Neural-network predictions.

formula; space group; case; functional; remark; result
In0.375Ga0.625As/Al0.625Ga0.375As0.625Sb0.375 on InP(001); -; -; ML-HSE06 with spin–orbit coupling; this method failed a lab check; hole barrier from the first layer into the second 0.0 eV
non-crystalline Ge0.56Si0.44Ox; -; -; ML-r2SCAN+rVV10; a learned potential made the glass; formation energy -2.3 eV/atom
non-crystalline aluminum silicon oxynitride (Al0.55Si0.45O1.32N0.27); -; -; ML-HSE06; a learned potential made the glass; estimated gap with tail states 4.6 eV
BaAsTe2S; R3m; (01-12) face; ML-r2SCAN+rVV10; -; surface energy 0.3 J/m2